Within ML-r2SCAN with HSE06 band edges, zirconium replacing yttrium (Zr_Y) in Y2Se3 [R-3c] (remark: further charges may be stable) is found to have an ε(+1/0) − Ev of 2.1 eV.

Tin replacing indium (Sn_In) in ordered In0.125Al0.875N [Cm] was studied in ML-r2SCAN with HSE06 band edges (remark: further charges may be stable), where its ε(+1/0) − Ev equals 4.2 eV.

Aluminum replacing zinc (Al_Zn) in ordered ZnSe0.5S0.5 [P-4m2] was studied in ML-DFT-HSE06 (remark: further charges may be stable), where its ε(+1/0) − Ev equals 2.7 eV.

A strontium antisite on the zinc site (Sr_Zn) in Sr2ZnTe3 [Pnma] was studied in ML-r2SCAN with HSE06 band edges (remark: further charges may be stable), where its ε(+1/0) − Ev equals 0.0 eV.

Within ML-r2SCAN+rVV10 with HSE06 band edges, F on S's site in InSiS3 [C2/m] (remark: further charges may be stable) is found to have an ε(+1/0) − Ev of 1.7 eV.

Cadmium replacing sulfur (Cd_S) in Mg4P6N12S [I-43m] was studied in ML-DFT-HSE06 (remark: further charges may be stable), where its ε(+1/0) − Ev equals 3.3 eV.

The carbon self-interstitial (C_i) in RbC2O2 [C2/m] was studied in ML-r2SCAN with HSE06 band edges (remark: further charges may be stable), where its ε(+1/0) − Ev equals 1.7 eV.

Within ML-DFT-HSE06, P vacancy in ZnAlP3 [Pnn2] (remark: further charges may be stable) is found to have an ε(+1/0) − Ev of 1.1 eV.

Within ML-DD-RSH-CAM, magnesium replacing lithium (Mg_Li) in LiScMo3O8 [P3m1] (remark: further charges may be stable) is found to have an ε(+1/0) − Ev of 2.5 eV.

Vanadium replacing strontium in SrCuTeF [P4/nmm] was studied in ML-DD-RSH-CAM (remark: further charges may be stable), where its ε(+1/0) − Ev equals 0.3 eV.

Fluorine replacing selenium (F_Se) in YSbSe3 [P21/m] was studied in ML-r2SCAN+rVV10 with HSE06 band edges (remark: further charges may be stable), where its ε(+1/0) − Ev equals 0.9 eV.

Phosphorus replacing silicon (P_Si) in Cd2MgSiSeS3 [Cm] was studied in ML-r2SCAN with HSE06 band edges (remark: further charges may be stable), where its ε(+1/0) − Ev equals 1.7 eV.

A tellurium antisite on the silver site (Te_Ag) in BaAgTe2 [P21/c] was studied in ML-DFT-HSE06 (remark: further charges may be stable), where its ε(+1/0) − Ev equals 0.5 eV.

The scandium self-interstitial (Sc_i) in CsScO2 [P63/mmc] was studied in ML-r2SCAN with HSE06 band edges (remark: further charges may be stable), where its ε(+1/0) − Ev equals 4.0 eV.

Al on Zn's site in BeZnSn2As4 [I-4] was studied in ML-r2SCAN with HSE06 band edges (remark: further charges may be stable), where its ε(+1/0) − Ev equals 1.1 eV.

The oxygen self-interstitial (O_i) in Bi2CdO4 [P42/mbc] was studied in ML-DFT-HSE06 (remark: further charges may be stable), where its ε(+1/0) − Ev equals 0.7 eV.

Within ML-DD-RSH-CAM, fluorine replacing oxygen (F_O) in NiO [P63/mmc] (remark: further charges may be stable) is found to have an ε(+1/0) − Ev of 4.3 eV.

Within ML-r2SCAN with HSE06 band edges, sulfur replacing phosphorus (S_P) in RhP2 [P21/c] (remark: further charges may be stable) is found to have an ε(+1/0) − Ev of 0.8 eV.

A nitrogen vacancy (V_N) in Lu6Mg6C9N22 [C2/m] was studied in ML-r2SCAN with HSE06 band edges (remark: further charges may be stable), where its ε(+1/0) − Ev equals 3.5 eV.

Ti on Al's site in LiAlSi2O6 [C2/c] was studied in ML-DFT-HSE06 (remark: further charges may be stable), where its ε(+1/0) − Ev equals 3.8 eV.

Within ML-r2SCAN with HSE06 band edges, an oxygen vacancy (V_O) in Bi2Te3Se3O21 [P21] (remark: further charges may be stable) is found to have an ε(+1/0) − Ev of 1.7 eV.

Within ML-DD-RSH-CAM, an interstitial cobalt atom (Co_i) in MoO3 [Pna21] (remark: further charges may be stable) is found to have an ε(+1/0) − Ev of 3.8 eV.

Aluminum replacing lanthanum (Al_La) in SrLaGaZrO6 [Pc] was studied in ML-DFT-HSE06 (remark: further charges may be stable), where its ε(+1/0) − Ev equals 0.9 eV.

Magnesium replacing beryllium (Mg_Be) in BeSiN2 [Pna21] was studied in ML-r2SCAN with HSE06 band edges (remark: further charges may be stable), where its ε(+1/0) − Ev equals 0.5 eV.

Within ML-DFT-HSE06, nitrogen replacing oxygen (N_O) in MgMoTeO6 [P21212] (remark: further charges may be stable) is found to have an ε(+1/0) − Ev of 1.2 eV.

Within ML-DFT-HSE06, the tin self-interstitial (Sn_i) in ordered Si0.125Sn0.875O2 [P-1] (remark: further charges may be stable) is found to have an ε(+1/0) − Ev of 3.1 eV.

Interstitial K in KSrAs [P-6m2] was studied in ML-DFT-HSE06 (remark: further charges may be stable), where its ε(+1/0) − Ev equals 1.2 eV.

Within ML-DD-RSH-CAM, an oxygen vacancy (V_O) in AuGaSiO5 [Pnnm] (remark: further charges may be stable) is found to have an ε(+1/0) − Ev of 2.8 eV.

Lanthanum replacing barium (La_Ba) in Ba20In4B6N20O5 [P-1] was studied in ML-DD-RSH-CAM (remark: further charges may be stable), where its ε(+1/0) − Ev equals 2.7 eV.

Within ML-r2SCAN with HSE06 band edges, magnesium replacing copper (Mg_Cu) in Tb3CuSiSe7 [P63] (remark: further charges may be stable; 4f levels left out) is found to have an ε(+1/0) − Ev of 2.3 eV.

Carbon replacing nitrogen (C_N) in BaMg3TiN4 [Cm] was studied in ML-r2SCAN with HSE06 band edges (remark: further charges may be stable), where its ε(+1/0) − Ev equals 0.6 eV.

Interstitial Ru in BiCuW2O8 [P-1] was studied in ML-r2SCAN with HSE06 band edges (remark: further charges may be stable), where its ε(+1/0) − Ev equals 1.2 eV.